However they are worded, all statements below give machine-learned estimates of the named method's results, not calculations or measurements. Some random noise has been added.

With exchange and correlation described by estimated r2SCAN+rVV10, the work of separation for RuAl(110)/VC(110) (rock salt structure) with a sheet density of 8.3e14 B atoms per cm² between film and substrate (remark: this method has passed no lab check, and failed one on pairs that react) is about 3.93 J/m2.
The estimated r2SCAN+rVV10 result for the work of separation after relaxation of Cr(110) on fluorite-type ThO2(110) with a sheet density of 3.0e14 Si atoms per cm² between them (remark: this method failed a lab check: a work of adhesion's change between two substrates) is 2.0 J/m².
Our estimated HSE06 estimate of the pair binding energy (neutral charge states, negative if unbound) for N on the O sublattice and an interstitial N atom on neighbouring sites in rutile TiO2 is 2.8 eV.
The entry for the CuAu(101)/MoB(112) (α-MoB structure) stack with B at 7.8 atoms per nm² between the layers (remark: not checked against measurements) records the estimated r2SCAN interfacial work of separation as 2.25 J/m².
According to estimated r2SCAN, the bulk-to-interface segregation energy for Al at an interstitial site at the interface between ScPd and Ge(111) (remark: an idealized interface) equals -2.91 eV.
The minimum segregation energy (interface minus semiconductor interior, at the most favourable site) that estimated r2SCAN assigns to substitutional S located at the SiGe(001)/ZrGe2 boundary (remark: an idealized interface) is -1.8 eV.
As for the defect in Si (Fd-3m) made by adding the Ta_i defect to a dopant-vacancy complex of composition Te3V, the trapping energy (energy released when the neutral cluster binds one more neutral interstitial) with estimated HSE06 comes out at 1.16 eV.
Evaluating the neutral binding energy (referenced to the two isolated neutral defects, positive if pairing is favoured) for the 1NN complex of As on the Ge sublattice with Cu substituting for Ge in germanium with estimated HSE06 gives 1.2 eV.
